Machine-learning estimates (not calculations).

Compound & Symmetry & System & Functional & Remark & Formation energy ΔE_f with the Fermi level at the center of the bandgap [eV] \\
\hline
Zn4Be4Mg2ThTe12 & P1 & beryllium self-interstitial, in the growth that favours it most & ML-r²SCAN+rVV10 with HSE06 band edges & further charges may be stable & 2.00 \\